Q: What does ML-r2SCAN give for PdMg4Au3 (C2/m)?
A: The electrical resistivity times electron MFP is 10.7 ×10⁻¹⁶ Ω m².

Task: estimate the ML-r2SCAN+U result for LaNdMn2Te2O12 (P312, No. 149) (at 300 K).
Answer: lattice part of the thermal conductivity along c 5.0 W m⁻¹ K⁻¹

Task: estimate the ML-r2SCAN result for ordered TiGe2.5Si0.5 (Pbam, No. 55).
Answer: root mean square (RMS) electron velocity on the Fermi surface 5.41 ×10⁵ m/s

Task: estimate the ML-r2SCAN result for PdCu2Zr5 (I4/mmm, No. 139).
Answer: root mean square (RMS) electron velocity on the Fermi surface 3.14 ×10⁵ m/s

Task: estimate the ML-r2SCAN+rVV10 result for amorphous Ta71In18Te11 (remark: a learned potential made the glass).
Answer: average nearest-neighbor bond length 2.945 angstrom

Q: What does ML-r2SCAN+rVV10 with HSE06 band edges give for Te-site N in germanium(II) telluride (R3m, No. 160) (in the growth that favours it most) (remark: further charges may be stable)?
A: The formation energy at the VBM for charge state -1 is 2.45 eV.

Task: estimate the ML-r2SCAN result for the sodium triniobate (010) surface (P21/c, No. 14).
Answer: energy of occupied surface states above the valence band maximum 0.191 eV

Task: estimate the ML-r2SCAN with HSE06 band edges result for O-site F in BiTeO4 (C2, No. 5) (in the growth that favours it most) (remark: further charges may be stable).
Answer: formation energy at the VBM for charge state +1 -1.57 eV